None of the values below was calculated or measured; each is a machine-learned estimate of what the named method would yield. Some random noise has been added.

Modelling a single Na atom replacing Si immediately neighbouring a single As atom replacing Si in Si with ML-HSE06, one finds that the neutral-pair binding energy is about 1.9 eV.
The ML-r2SCAN+rVV10 result for the interfacial work of separation (both surfaces relaxed, impurity retained by the one that binds it more strongly) of the W(110)/N-ended TaN(11-21) (ε-TaN structure) junction incorporating an amount of Cr equivalent to 2/3 ML (remark: this method has passed no lab check, and failed one on pairs that react) is about 4.8 J/m².
[ML-HSE06] The neutral binding energy (referenced to the two isolated neutral defects, positive if pairing is favoured) for a pair of adjacent defects in crystalline InGaZnO4, with Ga and Zn ordered in rows comprising the H-on-O substitution and Al at a site normally held by Zn is 0.3 eV.
Evaluating the segregation energy (final minus initial energy as the dopant leaves the semiconductor interior for the best interface site) for Bi occupying one Si site at the boundary between Si(111) and a film of Ti3Rh5 (relaxed from COD 1523696) (remark: an idealized interface) with ML-r2SCAN gives -1.0 eV.
ML-r2SCAN | an extra Mn atom between lattice sites at the interface of Pd on SiGe(110) (remark: an idealized interface) | interfacial dopant segregation energy | about -2.28 eV
For a single F atom replacing Te with Ge substituting for Cd as its nearest neighbour in CdTe, ML-HSE06 gives the binding energy (separated minus paired, all defects neutral) as 0.97 eV.
As for Fe at a site normally held by Si next to vanadium at an interstitial site in silicon, the defect-pair binding energy (all species neutral, positive for attraction) with ML-HSE06 comes out at 2.4 eV.
We report the ML-HSE06 defect-pair binding energy (all species neutral, positive for attraction) for SiGe, ordered as zinc blende (the real alloy is random) with an extra Ag atom between lattice sites sitting right next to an extra Ni atom between lattice sites as 0.7 eV.
Note that the ML-HSE06 neutral complex binding energy for a complex of Bi substituting for O and the N_i defect at nearest-neighbour separation in monoclinic HfO2 is 3.5 eV.
The ML-HSE06 data give the pair binding strength (energy by which the neutral pair lies below its separate neutral constituents) for monolayer MoSe2 in which a vacant Se site has captured one Mo atom adsorbed on the sheet as 2.4 eV.
Density functional theory with ML-r2SCAN puts the relaxed adhesion energy (work per area to split the interface, minimized over which surface keeps the impurity) for a film of Sr(111) on N-ended Ta2N(-12-11) (ε-Fe2N structure) with C at a dose of 1.4e15 cm^-2 at the interface (remark: not checked against measurements) at about 1.7 J/m2.
Turning to an extra Zr atom between lattice sites and an interstitial S atom on neighbouring sites in crystalline InGaZnO4, with Ga and Zn ordered in rows, the ML-HSE06 neutral-pair binding energy amounts to 3.03 eV.
If you need the segregation energy (dopant energy at the best interface site minus that inside the semiconductor) for the Te_Si substitutional defect located at the Si(111)/VGe2 boundary (remark: an idealized interface), ML-r2SCAN gives -2.0 eV.
In the ML-r2SCAN description of Se occupying one Ge site at the junction of RhSi (FeSi type) and Ge(110) (remark: an idealized interface), the dopant segregation energy (positive if the dopant prefers the semiconductor interior to every interface site) is -2.37 eV.
At the ML-HSE06 level, the binding energy (separated minus paired, all defects neutral) for Ba substituting for Zr directly beside the Hf vacancy in Hf0.5Zr0.5O2 in hafnia's polar orthorhombic form, with Hf and Zr in alternate (001) planes is 1.17 eV.
With exchange and correlation described by ML-r2SCAN, the dopant segregation energy (positive if the dopant prefers the semiconductor interior to every interface site) for the W interstitial at the Cd/SiGe(110) interface (remark: an idealized interface) is -0.9 eV.
If you need the interface segregation energy (lowest-energy interface site minus semiconductor bulk site) for a single Nb interstitial at the interface between amorphous Sc0.9Hf0.1O1.55 and Si(001) (remark: an idealized interface; a learned potential made the glass), ML-r2SCAN gives 0.01 eV.
